Crystal	Space group	Theory	Remark	Result
two-layer LuAgP$_2$Te$_6$	-	ML-r2SCAN+rVV10	this method failed a lab check	work of separation 0.289 J/m²
CuZn(110) in contact with silicon nitride (10−10) (β-silicon nitride structure)	-	ML-r2SCAN+rVV10 with HSE06 band edges	-	electron barrier 3.57 eV
RbNH₃Br (2L)	-	ML-r2SCAN+rVV10	this method failed a lab check	work of separation 0.340 J/m²
Ba3SrGePb3O12	C2/c	ML-r2SCAN+rVV10	-	estimated band gap 0.39 eV